formula & symmetry & case & functional & result \\
\hline
HgAl₂Se₄ & I4̄ & - & ML-r2SCAN+rVV10 & E_form -0.81 eV per atom \\
LaInIP₂ & P1 & 300 K & ML-DFT (r2SCAN) & κ_L (isotopically pure) 1.54 W/m-K \\